- PbBa2SnO6 [R3, No. 146]: ML-r2SCAN, averaged at 300 K, over all directions avg. mh* 2.37 m_0
- ZnGa2(331) slab [Fm-3m, No. 225]: ML-r2SCAN WF 4.24 eV
- scandium tantalate(11-1) slab [P21/c, No. 14]: ML-r2SCAN ionisation energy 7.61 eV
- RbSi2P3 [C2/c, No. 15], Al incorporated on the Si sublattice: an ML model of the study of a defect (r2SCAN, against HSE06's band edges) (remark: further charges may be stable) formation energy of the defect with the Fermi level at mid-gap, under growth conditions that favour it 0.50 eV